These calculated values have been blurred a little, so none is exact

Compound	Symmetry	Case	Method	Remark	Result
diamond cubic Si	Fd-3m	vacancy of Si next to interstitial H	approximate HSE06	-	E_B (neutral) 2.6 eV
germanium	-	Ga substituting for Ge and one N atom in place of a host Ge atom on neighbouring sites	approximate HSE06	-	energy released by the reaction Ga_Ge(-1) + N_Ge(+1) → Ga_Ge–N_Ge(0) 1.31 eV
monoclinic HfO2	-	sulfur on the oxygen site beside an In_Hf substitution	approximate HSE06	a level of In_Hf–S_O may be missing	binding energy (positive if they attract) (In_Hf(-1) + S_O(+2) → In_Hf–S_O(+1)) 1.08 eV
bulk 2H-WSe2	-	first-neighbour pair formed by a vacancy left by a missing W atom and one N atom in place of a host Se atom	approximate HSE06	-	transition level above valence band (-1/-2) 0.82 eV
alpha-quartz SiO2	-	boron at a silicon site next to carbon substituting for oxygen	approximate HSE06	B_Si–C_O(+3) may not be converged; the host may rearrange around B_Si–C_O(+3)	defect-pair binding energy for B_Si(+1) + C_O(+2) → B_Si–C_O(+3) 5.7 eV
monoclinic ZrO2	-	one La atom in place of a host Zr atom adjacent to a single Ge atom replacing Zr	approximate HSE06	the host may rearrange around Ge_Zr–La_Zr(+1)	charge-conserving binding energy for Ge_Zr(+1) + La_Zr(0) → Ge_Zr–La_Zr(+1) 0.68 eV
rutile SnO2	-	first-neighbour pair formed by Zn at a site normally held by Sn and the Al-on-Sn substitution	approximate HSE06	the host may rearrange around Al_Sn–Zn_Sn(-1)	complex binding energy, Al_Sn(-1) + Zn_Sn(0) → Al_Sn–Zn_Sn(-1) 0.45 eV
2H-MoS2	P63/mmc	Cl on S's site next to F on S's site	approximate HSE06	-	pair binding energy at total charge +1 0.46 eV
wurtzite BeO	-	first-neighbour pair formed by a single Be vacancy and the Be monovacancy	approximate HSE06	v_Be–v_Be(-3) may not be converged; v_Be–v_Be(-4) may not be converged; v_Be–v_Be can rearrange into a lower defect	transition level above valence band (-3/-4) 4.63 eV
In0.5Ga0.5As, with In and Ga in alternate (001) planes (the real alloy is mostly random)	-	S-on-As substitution paired with a single As vacancy at nearest-neighbour distance	approximate HSE06	-	binding energy (attraction positive) for S_As(+1) + v_As(+1) + 2 e⁻ → S_As–v_As(0) 0.04 eV
Ru	P63/mmc	Cr(Ru) diffusing via V(Ru), hcp	approximate r2SCAN	-	migration barrier (in all three dimensions) 2.06 eV
alpha-Al2O3	-	C_O-Y_Al pair	approximate HSE06	the host may rearrange around C_O–Y_Al(+2)	+3/+2 charge-state transition energy above the VBM 3.23 eV
alpha-quartz GeO2	-	complex of aluminum replacing a germanium atom and a nitrogen atom occupying an oxygen site	approximate HSE06	Al_Ge–N_O(+2) has rearranged away from the named sites; the host may rearrange around Al_Ge–N_O(+2)	ε(+2/+1) above the valence band maximum 1.32 eV
cubic BN	-	C on the B sublattice adjacent to the C-on-B substitution	approximate HSE06	-	defect-pair binding energy for C_B(0) + C_B(+1) → C_B–C_B(+1) 1.06 eV
bixbyite Y2O3	-	nearest-neighbor pair of a missing O atom and substitutional Zr on the Y sublattice	approximate HSE06	-	neutral complex dissociation energy 0.46 eV
diamond (C)	-	complex of Sn on the C sublattice and substitutional Sn on the C site at nearest-neighbour separation	approximate HSE06	Sn_C–Sn_C(-2) may not be converged	stabilization energy of the pair in Sn_C(0) + Sn_C(0) + 2 e⁻ → Sn_C–Sn_C(-2) -2.95 eV
bixbyite Sc2O3	-	interstitial Ru atoms in charge state +2	approximate r2SCAN	At the highest saddle the closed shell isn't the lowest electronic state; If the spin changes on the way, to 2 unpaired electrons, the barrier in r2SCAN could be as low as 3.01 eV; If the spin changes on the way, to 2 unpaired electrons, the barrier in HSE06 could be as low as 3.08 eV	migration barrier (in all three dimensions) 3.32 eV
beta-Si3N4	P63/m	C on N's site	approximate HSE06	-	ε(+1/0) − E_V 1.41 eV
wurtzite GaN	-	Fe_Ga-In_Ga pair	approximate HSE06	-	complex binding energy for total charge -1 -0.21 eV
crystalline InGaZnO4, with Ga and Zn ordered in rows	-	nearest-neighbour pair of Hf at a site normally held by In and Hf occupying one In site	approximate HSE06	-	E_B (neutral) 0.22 eV
anatase TiO2	I41/amd	missing titanium atom	approximate HSE06	the host may rearrange around v_Ti(0)	ε(0/-4) referenced to the valence band edge 1.54 eV
HfZrO4	Pc	nearest-neighbour pair of substitutional La on the Hf site and the Si_Hf substitutional defect, an ordered alloy	approximate HSE06	-	binding energy (positive if they attract) (La_Hf(-1) + Si_Hf(+1) → La_Hf–Si_Hf(0)) 0.81 eV
SiGe, ordered as zinc blende (the real alloy is random)	-	1NN complex of the V_Ge defect with O at an interstitial site	approximate HSE06	v_Ge–O_i(-2) can rearrange into a lower defect; the host may rearrange around v_Ge–O_i(-2); v_Ge–O_i can rearrange into a lower defect; v_Ge(-3) can rearrange into a lower defect	binding energy evaluated at the conduction band's bottom 2.6 eV
monoclinic Ga2O3	-	complex of zinc at a gallium site and substitutional zinc on the gallium sublattice	approximate HSE06	-	Fermi-level-dependent binding energy at the conduction band's bottom -0.69 eV